Estimated by a model fitted to DFT

[ML-predicted r²SCAN+rVV10] TbVO4(110)/KCl(100): work of separation per unit area = 0.35 J m⁻²
[ML-predicted r²SCAN+rVV10] Pt3Ge(101)/ErAs(100): work of separation per unit area = 2.24 J m⁻²
[ML-predicted r²SCAN+rVV10] GaP(110)/TlInS2(10-12): work of separation per unit area = 0.84 J m⁻²
[ML-predicted r²SCAN+rVV10] Er(0001)/YSe(100): work of separation per unit area = 1.54 J m⁻²
[ML-predicted r²SCAN+rVV10] NbB(010)/NiMnSb(100): work of separation per unit area = 4.08 J m⁻²
[ML-predicted r²SCAN+rVV10] Li(110)/RuAs2(101) (remark: this method failed a lab check: work of separation): work of separation per unit area = 2.31 J m⁻²
[ML-predicted r²SCAN+rVV10] CdTe(110)/Na3OCl(110): work of separation per unit area = 0.65 J m⁻²
[ML-predicted r²SCAN+rVV10] Rh(111) on PbWO4(001) (scheelite structure) (remark: this method failed a lab check: a work of adhesion's change between two substrates): interface separation energy = 0.99 J m⁻²
[ML-predicted r²SCAN+rVV10] CuSe2(101)/ZrN(100): work of separation per unit area = 1.95 J m⁻²
[ML-predicted r²SCAN+rVV10] Cr3C2(001)/Co2FeAl(110): work of separation per unit area = 4.7 J m⁻²
[ML-predicted r²SCAN+rVV10] P21/c Ba2TiO4(001) on Cmce FeSi2(110): work of separation per unit area = 1.33 J m⁻²
[ML-predicted r²SCAN+rVV10] Os(10-10)/TiGe2(111): work of separation per unit area = 4.08 J m⁻²
[ML-predicted r²SCAN+rVV10] Pd(111) on Ti2N(111) (anti-rutile structure) (remark: this method has passed no lab check, and failed one on pairs that react): interface separation energy = 4 J m⁻²
[ML-predicted r²SCAN+rVV10] BaNb4O6(100)/MoN(10-10): work of separation per unit area = 3.55 J m⁻²
[ML-predicted r²SCAN+rVV10] TaP(001)/Mo3Ge(100): work of separation per unit area = 4.86 J m⁻²
[ML-predicted r²SCAN+rVV10] CuAu(101)/ZrO2(100) (polar orthorhombic hafnia type) interface (remark: this method failed a lab check: a work of adhesion's change between two substrates): interface separation energy = 0.92 J m⁻²